Predictions of a model fitted to DFT for materials that may not exist (not simulated directly)

At the ML-r²SCAN+U shifted to the HSE06 gap level, K3Co2F9 in C2 shows a direct-transition absorption onset at α = 10 × 10⁴ cm⁻¹ of 4.8 eV. At the ML-r²SCAN shifted to the HSE06 gap level, Li12Ca3Bi2As8 in C2/c shows a direct-transition absorption onset at α = 10 × 10⁴ cm⁻¹ of 1.7 eV. According to ML-r²SCAN shifted to the HSE06 gap, Ba3TiCdPtO9 in P1 has a direct-transition absorption onset at α = 10 × 10⁴ cm⁻¹ of 1.4 eV. According to ML-r²SCAN+rVV10 shifted to the HSE06 gap, CdCuIn4ORaSe8 in P-1 has a direct-transition absorption onset at α = 10 × 10⁴ cm⁻¹ of 1.9 eV. At the ML-r²SCAN+rVV10 shifted to the HSE06 gap level, Br5LiRbSc in P312 shows a direct-transition absorption onset at α = 10 × 10⁴ cm⁻¹ of 4.7 eV. According to ML-r²SCAN+rVV10 shifted to the HSE06 gap, RbGdTeS in R3m has a direct-transition absorption onset at α = 10 × 10⁴ cm⁻¹ of 2.9 eV. At the ML-r²SCAN shifted to the HSE06 gap+SOC level, Bi3ZrNbO9 in P21 shows a direct-transition absorption onset at α = 10 × 10⁴ cm⁻¹ of 4.3 eV. At the ML-r²SCAN+rVV10 shifted to the HSE06 gap level, In2P4Sr3 in Pnnm shows a direct-transition absorption onset at α = 10 × 10⁴ cm⁻¹ of 2.5 eV.